Estimated by a model fitted to DFT

| Formula | Theory | Remark | Work of separation [J m⁻²] |
|---|---|---|---|
| Fm-3m KI(100) on Fm-3m PbTe(100) | surrogate r2SCAN+rVV10 | - | 0.2 |
| Ti3SiC2(0001) on an YB4(110) substrate | surrogate r2SCAN+rVV10 | - | 4.5 |
| Rb2PbCl6(111) on an AlNbO4(001) substrate | surrogate r2SCAN+rVV10 | - | 0.3 |
| MoN(11-20) on a BaMg2P2(0001) substrate | surrogate r2SCAN+rVV10 | this method failed a lab check: work of separation | 2.1 |
| Pm-3m YPt3(110) on Pnma LaYO3(100) | surrogate r2SCAN+rVV10 | this method failed a lab check: work of separation | 2.3 |
| Fm-3m Ni(100) on F-43m AlSb(110) | surrogate r2SCAN+rVV10 | this method failed a lab check: work of separation | 2.6 |
| ZrTe2(0001) on a RuAl2(001) substrate | surrogate r2SCAN+rVV10 | this method failed a lab check: work of separation | 0.8 |
| CaAgP(10-10) on an InP(111)B substrate | surrogate r2SCAN+rVV10 | - | 1.7 |
| HfGe2(010) on a NbSb2(20-1) substrate | surrogate r2SCAN+rVV10 | - | 2 |
| I41/amd MoB(001) on Pmmn Cu3Sn(021) | surrogate r2SCAN+rVV10 | - | 2.8 |
| B13C2(01-12) on a NdPt2(110) substrate | surrogate r2SCAN+rVV10 | - | 3.7 |
| Pt2Si(101) on a MnPd(001) substrate | surrogate r2SCAN+rVV10 | - | 3.5 |
| Pmn21 Cu2HgSiSe4(010) on P3121 Se(10-10) | surrogate r2SCAN+rVV10 | - | 0.2 |
| LaBO3(101) on a Ta3N5(001) substrate | surrogate r2SCAN+rVV10 | - | 1.4 |
| GaAs(110) on a MgAl2O4(100) substrate | surrogate r2SCAN+rVV10 | - | 1.9 |
| Ta5N6(0001) on a Tm(0001) substrate | surrogate r2SCAN+rVV10 | - | 3.3 |